Properties predicted by machine learning for possibly hypothetical materials (not simulated directly).

ML-DD-RSH-CAM run on Sn12Ge11TeO48 (P1, #1), substitutional Ba on the O site (remark: further charges may be stable) finished: transition level ε(0/+) measured from the VBM = 2.7 eV